CaHo2S4 in Pnma, #62, calcium self-interstitial (Ca_i), in the growth that favours it most
functional: ML-r²SCAN with HSE06 band edges
remark: further charges may be stable
formation energy with Fermi level in mid gap: 1.29 eV

Sr2RhO5 in Pc, #7
functional: ML-DFT-r2SCAN
predicted band gap: 0.52 eV

Zn(0001) on HfO2(210) (polar orthorhombic hafnia structure)
functional: ML-r²SCAN+rVV10
remark: this method failed a lab check
work of separation: 0.83 J/m²

TiSnW4O16 in P-42m, #111
functional: ML-DFT-r2SCAN
formation energy: -2.33 eV per atom